Values estimated by a neural network for materials that may not exist (not simulated directly):

Ga₅P₃Te₂S (Pmm2), (1 1 1) face
functional: ML-r²SCAN+rVV10
specific surface energy: 0.8 J m-2

Bi₇La₉O₁₆S₈ (Amm2), (1 0 0) face
functional: ML-r2SCAN
specific surface energy: 0.8 J m-2

Co3SiTe2 (C2/c), (001) surface
functional: ML-r²SCAN+rVV10
specific surface energy: 0.2 J m-2

Sc₂Ge₂SeF₁₃ (P-1), (1 0 -3) face
functional: ML-r²SCAN+rVV10
specific surface energy: 0.4 J m-2

Rh₃ZnCdAg (C2/m), (1 1 -8) face
functional: ML-r²SCAN+rVV10
specific surface energy: 1.7 J m-2

Sn₂Rh₃ (P-3m1), (10-11) face
functional: ML-r2SCAN
specific surface energy: 1.4 J m-2

OsLaGe₃ (I4mm), (1 0 1) face
functional: ML-r2SCAN
specific surface energy: 1.3 J m-2

sulphur (P2₁2₁2), (0 0 1) face
functional: ML-r²SCAN+rVV10
specific surface energy: 0.1 J m-2

CdMg₂O₃ (I4/mmm), (0 0 1) face
functional: ML-r2SCAN
specific surface energy: 0.7 J m-2

CuMn₄ (R-3m), (01-15) face
functional: ML-r2SCAN
specific surface energy: 1.7 J m-2

LiVO₄H₂ (P2₁), (1 0 0) face
functional: ML-r2SCAN
specific surface energy: 0.3 J m-2

PtZnBaAs₂ (I-4m2), (0 0 1) face
functional: ML-r2SCAN
specific surface energy: 0.6 J m-2

MnMg₃Se₄ (P2/c), (1 1 -1) face
functional: ML-r²SCAN+rVV10
specific surface energy: 0.6 J m-2

GaLaSi₂ (P-3m1), (10-13) face
functional: ML-r2SCAN
specific surface energy: 0.7 J m-2

BiTlO₃ (P2₁/m), (1 1 0) face
functional: ML-r2SCAN
specific surface energy: 0.4 J m-2

Ba₃Mo₂ (Cmcm), (0 1 0) face
functional: ML-r2SCAN
specific surface energy: 0.2 J m-2